Estimates, from a fitted model

Columns: ML-estimated shear sound velocity [km s⁻¹]; ML-estimated thermal conductivity k [W/m·K]; ML-estimated Debye characteristic temperature [K]; ML-estimated enthalpy of formation [eV/at.]; ML-estimated modulus of compression [gigapascals]
Mn3SiO: 3.48 4.4 460 -0.86 128
Hf2AlN (P6_3/mmc, No. 194): 3.21 31 420 -1.15 179
In4O3: 2.22 2.6 270 -1.29 65
HoNAl: 3.49 23 430 -1.29 122
CrCuPC8O8: 2.58 3.7 320 -0.80 30.4
Be9InSb7: 2.64 6.7 310 -0.03 63
NbV3P2O15: 3.44 3.2 450 -2.47 54
Ti2BS: 4.99 31 650 -1.25 164
Rb6ScAg3Cl12: 1.58 0.41 170 -1.87 20.5